Estimates from a network trained on simulations for possibly hypothetical materials (not simulated directly):

Crystal	Symmetry	Method	Electrical resistivity times electron mean free path (ρ·λ) for transport along the best axis [×10⁻¹⁶ Ω m²]
Ir₄La₂SSi₃	P4̄m2	ML-r²SCAN	15.4
BiY₂	Pnma	ML-r²SCAN	27.4
NiRh3P2	Ibam	ML-r²SCAN	14.3
Pd₃Ru₃V₂	Pmmm	ML-r²SCAN	8.1
ErPtGa	R-3m	ML-r²SCAN	12.3
Y₆TiLaBa₂	C2/m	ML-r²SCAN	33.9
Mg₄WGe₃	P4/mmm	ML-r²SCAN	12.9
BaHf₃	Cmcm	ML-r²SCAN	16.9
CaNiCr	Cmcm	ML-r²SCAN	14.5
Ag₅Mg₂GeSi₂	P4/mbm	ML-r²SCAN	12.8
Ca2YBaSe4	P2/m	ML-r²SCAN	28.0
Co₅Mn₅Si₆	Amm2	ML-r²SCAN	17.5
Co₅ScMg₄	P4/mmm	ML-r²SCAN	12.3
Bi₁₁AgLa	P4/mmm	ML-r²SCAN	15.7
Ni₂ZrP₂	I4/mmm	ML-r²SCAN	16.4
Er5Hf2Mn3Si3Ge	R-3m	ML-r²SCAN	31.0